Estimates for ideal, clean interfaces

Within surrogate r²SCAN+rVV10, the PdSb2(110)/LuIr2(110) interface is found to have an interfacial work of separation of 3.14 J m-2. Within surrogate r²SCAN+rVV10, the ZrSiS(001)/WN(10-12) interface is found to have an interfacial work of separation of 2.11 J m-2. Within surrogate r²SCAN+rVV10, the Nb(110)/zinc blende-type BN(110) interface (remark: this method failed its lab check) is found to have an interfacial work of separation of 2.74 J m-2. P-3m1 Sb2Te(0001) on P4/mbm Mo3B2(100) was studied in surrogate r²SCAN+rVV10, where its interfacial work of separation equals 2.42 J m-2. Within surrogate r²SCAN+rVV10, I-4 BAsO4(100) on Fm-3m SnTe(100) is found to have an interfacial work of separation of 0.39 J m-2. the CrB(010)/SrTl(111) interface was studied in surrogate r²SCAN+rVV10, where its interfacial work of separation equals 2.23 J m-2. the SnO2(110)/KNbO3(010) interface was studied in surrogate r²SCAN+rVV10, where its interfacial work of separation equals 1.52 J m-2. Within surrogate r²SCAN+rVV10, the ZrRu(111)/Ge(100) interface (remark: this method failed a lab check: work of separation) is found to have an interfacial work of separation of 3.94 J m-2.